Estimates, from a fitted model

# ML-estimated band gap [electron volts]; ML-estimated heat of formation [eV/atom]; ML-estimated thermal conductivity [W/(m K)]; ML-estimated volume per atom V₀ [Å³/atom]
Te₅Sb₂: 0.48, -0.06, 1.10, 32.9
MgLi₂Si: 0.96, -0.32, 3.78, 16.83
strontium magnesium tantalate [No. 164]: 4.46, -3.3, 3.01, 12.83
LiAg₃Ru₂Se₆: 0.38, -0.35, 0.59, 20.7
Sr₀.₂₄Ca₂.₇₆N₂: 2.03, -0.9, 2.86, 18.47
ZnBiCsTe₃: 0.81, -0.60, 0.429, 37.0
calcium arsenide: 1.56, -1.3, 2.84, 28.2
AgK₃S₂O₈: 4.79, -1.8, 1.07, 14.88
Zn₀.₉₈Ba₀.₀₂S: 3.62, -1.1, 9.7, 20.1
Nd₇S₆Br₉: 3.18, -2.4, 0.96, 28.0
Tl₀.₈In₀.₆₂Sn₀.₃₈Se₂: 1.52, -0.52, 0.448, 28.6
ZnC₂S₂O₂: 3.41, -0.79, 2.19, 16.51
Y₃Ge₅N₉O: 3.29, -1.0, 6.0, 12.96
Cu₆Mn₀.₃Ge₅.₇O₂₄H₁₂: 3.49, -1.4, 3.82, 10.14
ZnLi₂SiSe₄: 3.08, -1.0, 2.31, 22.5
HoKGeS₄: 3.10, -1.5, 1.42, 25.1
Cs0.98K0.02TaWO6: 3.56, -2.6, 1.80, 15.68
Bi₂Se₂.₄₄S₀.₅₆: 0.39, -0.30, 0.91, 27.9
ZnTmCsS₃: 3.33, -1.8, 1.27, 26.3
TbAs2BiO8 [I41/amd]: 3.75, -2.0, 2.67, 13.72
BaS0.01Se0.99 [Fm-3m]: 3.53, -2.3, 4.61, 35.7
NaGe₃As₃: 1.64, -0.20, 2.16, 24.5
Cu₀.₁Ag₀.₉InSe₂ [No. 122]: 1.22, -0.47, 0.96, 27.0
CH₅N₂SnBr₂.₇Cl₀.₃: 2.65, -0.42, 1.00, 17.29